Machine-learning estimates, not calculations

crystal; method; remark; interfacial work of separation [J/m^2]
monoclinic Ta6S(100) on a bcc Ta(110) substrate; surrogate r2SCAN+rVV10; -; 4.3
cubic YB12(110) on a rhombohedral GeTe(11-20) substrate; surrogate r2SCAN+rVV10; this method failed a lab check: work of separation; 1.6
Fm-3m BaO(100) on Pnma Na2S5(011); surrogate r2SCAN+rVV10; -; 0.4
monoclinic Hf2Te(001) on an antiperovskite K3OI(100) substrate; surrogate r2SCAN+rVV10; this method failed a lab check: work of separation; 1.3
hexagonal NbSi2(0001) on a trigonal TiTe2(0001) substrate; surrogate r2SCAN+rVV10; -; 1
Ni(111)/tungsten carbide-type MoC(10−10); surrogate r2SCAN+rVV10; this method has passed no lab check, and failed one on pairs that react; 4.8
body-centered tetragonal In(101) on an orthorhombic Rb2P3(111) substrate; surrogate r2SCAN+rVV10; this method failed a lab check: work of separation; 0.5
rhombohedral KLaO2(10-14) on a rhombohedral GeTe(11-20) substrate; surrogate r2SCAN+rVV10; -; 0.5
Al(001)/ζ-Fe2N-type V2C(111); surrogate r2SCAN+rVV10; this method has passed no lab check, and failed one on pairs that react; 3.4
Ba(110)/CuAl2-type W2B(101); surrogate r2SCAN+rVV10; this method has passed no lab check, and failed one on pairs that react; 2.2
hexagonal BaAgP(0001) on a rhombohedral RbErS2(0001) substrate; surrogate r2SCAN+rVV10; -; 0.9
cubic CoSi2(110) on a rhombohedral Ga2O3(01-12) substrate; surrogate r2SCAN+rVV10; this method failed a lab check: work of separation; 1.8
orthorhombic Ag3Sn(001) on a tetragonal LuVO4(110) substrate; surrogate r2SCAN+rVV10; this method failed a lab check: work of separation; 0.5
hcp Lu(10-10) on a tetragonal Bi2O2Te(112) substrate; surrogate r2SCAN+rVV10; this method failed a lab check: work of separation; 4.8
Pm-3m Ti3AlN(110) on Pm-3m KZnF3(100); surrogate r2SCAN+rVV10; this method failed a lab check: work of separation; 2.5
hexagonal YCu5(10-10) on a monoclinic Cu2SiSe3(010) substrate; surrogate r2SCAN+rVV10; this method failed a lab check: work of separation; 2.2